Surrogate-model predictions

Task: estimate the ML-estimated HSE06 hybrid DFT result for the Ta_W–La_W pair in tungstenite (tungsten disulphide) [#194].
Answer: binding energy (positive if they attract) (La_W(-2) + Ta_W(-1) → La_W–Ta_W(-3)) -0.92 eV

Q: What does ML-HSE06 hybrid DFT give for the Liᵢ–Si_C pair in 4H-carborundum?
A: The binding energy (positive if they attract) (Si_C(0) + Li_i(+1) → Si_C–Li_i(+1)) is 0.36 eV.

Q: What does ML-HSE06 hybrid DFT give for the V_As–As_Ga pair in ZB gallium(III) arsenide?
A: The binding energy (positive if they attract) (Fermi level at mid-gap) is 1.49 eV.

Q: What does surrogate HSE06 hybrid DFT give for the Kᵢ–As_Cu pair in cubic Cu₂O (dicopper oxide) [#224]?
A: The binding energy (positive if they attract) (between neutral defects) is 0.24 eV.

Q: What does ML-predicted HSE06 hybrid DFT give for the N_O–B_Ti pair in rutile (titania)?
A: The binding energy (positive if they attract) (B_Ti(-1) + N_O(+7) → B_Ti–N_O(+6)) is 2.09 eV.

Task: estimate the surrogate HSE06 hybrid DFT result for the Ta_Ce–B_Ce pair in ceria (cerium(IV) oxide).
Answer: binding energy (positive if they attract) (B_Ce(-2) + Ta_Ce(0) → B_Ce–Ta_Ce(-2)) 0.6 eV

Task: estimate the ML-estimated HSE06 hybrid DFT result for N on O's site next to interstitial Mn in HfZrO4 [Pc] (an ordered alloy).
Answer: binding energy (positive if they attract) (N_O(-1) + Mn_i(+1) → N_O–Mn_i(0)) 0.8 eV

Q: What does ML-estimated HSE06 hybrid DFT give for the Hfᵢ–Si_Hf pair in monoclinic hafnium dioxide?
A: The binding energy (positive if they attract) (Si_Hf(0) + Hf_i(+3) → Si_Hf–Hf_i(+3)) is 1.93 eV.

Q: What does ML-predicted HSE06 hybrid DFT give for the Oᵢ–Kᵢ pair in diamond-cubic germanium?
A: The binding energy (positive if they attract) (between neutral defects) is 0.39 eV.

Task: estimate the ML-estimated HSE06 hybrid DFT result for the Coᵢ–As_C pair in cubic diamond (carbon).
Answer: binding energy (positive if they attract) (As_C(+1) + Co_i(+1) → As_C–Co_i(+2)) -1.46 eV

Q: What does ML-HSE06 hybrid DFT give for Ga on Al's site next to N on O's site in θ-Al2O3 [C2/m]?
A: The binding energy (positive if they attract) (Ga_Al(0) + N_O(+1) → Ga_Al–N_O(+1)) is 0.02 eV.

Q: What does ML-HSE06 hybrid DFT give for the Te_O–C_O pair in A-type lanthanum(III) oxide?
A: The binding energy (positive if they attract) (C_O(-2) + Te_O(0) → C_O–Te_O(-2)) is 0.54 eV.

Task: estimate the ML-predicted HSE06 hybrid DFT result for the W_Si–Ga_Si pair in zinc-blende Si₀.₅Ge₀.₅ (ordered alloy phase).
Answer: binding energy (positive if they attract) (Ga_Si(-1) + W_Si(+1) → Ga_Si–W_Si(0)) 0.34 eV

Task: estimate the surrogate HSE06 hybrid DFT result for the Hᵢ–Zn_Hf pair in tetragonal HfSiO₄ (hafnium orthosilicate) [#141].
Answer: binding energy (positive if they attract) (Zn_Hf(0) + H_i(+1) → Zn_Hf–H_i(+1)) 0.76 eV

Q: What does ML-estimated HSE06 hybrid DFT give for Hf on Ga's site next to Ti on In's site in CuAu-I ordered InGaAs2 [P-4m2] (an ordered alloy)?
A: The binding energy (positive if they attract) (between neutral defects) is -0.22 eV.

Task: estimate the ML-estimated HSE06 hybrid DFT result for the La_Zr–Ba_Zr pair in monoclinic zirconium oxide [#14].
Answer: binding energy (positive if they attract) (Ba_Zr(+1) + La_Zr(0) → Ba_Zr–La_Zr(+1)) 0.44 eV

Task: estimate the ML-predicted HSE06 hybrid DFT result for the Na_Zn–As_O pair in wurtzite zinc(II) oxide [#186].
Answer: binding energy (positive if they attract) (As_O(+2) + Na_Zn(-1) → As_O–Na_Zn(+1)) 1.72 eV

Task: estimate the surrogate HSE06 hybrid DFT result for the Naᵢ–Se_Si pair in diamond cubic elemental silicon.
Answer: binding energy (positive if they attract) (Se_Si(0) + Na_i(+1) + e⁻ → Se_Si–Na_i(0)) 0.57 eV

Q: What does surrogate HSE06 hybrid DFT give for the Sc_Ge–Li_Ge pair in rutile germanium oxide [#136]?
A: The binding energy (positive if they attract) (Fermi level at the conduction band's bottom) is -1.14 eV.

Task: estimate the ML-estimated HSE06 hybrid DFT result for Be on Ga's site next to C on Ga's site in β-Ga2O3 [C2/m].
Answer: binding energy (positive if they attract) (Be_Ga(+1) + C_Ga(+1) → Be_Ga–C_Ga(+2)) 0.69 eV

Task: estimate the ML-HSE06 hybrid DFT result for the Y_Zn–Sn_Zn pair in monoclinic InGaZnO₄ (indium gallium zinc oxide) [#10] (ordered alloy phase).
Answer: binding energy (positive if they attract) (Sn_Zn(+1) + Y_Zn(+1) → Sn_Zn–Y_Zn(+2)) -0.33 eV

Task: estimate the estimated HSE06 hybrid DFT result for the S_Se–C_Se pair in 2H-tungsten(IV) selenide.
Answer: binding energy (positive if they attract) (C_Se(-2) + S_Se(0) → C_Se–S_Se(-2)) 0.07 eV

Q: What does estimated HSE06 hybrid DFT give for Fe on Ga's site next to interstitial O in wurtzite GaN [P63mc]?
A: The binding energy (positive if they attract) (Fe_Ga(0) + O_i(-2) → Fe_Ga–O_i(-2)) is 0.42 eV.

Task: estimate the ML-predicted HSE06 hybrid DFT result for the Ge_Be–Ga_O pair in wurtzite beryllia.
Answer: binding energy (positive if they attract) (Fermi level at mid-gap) 3.81 eV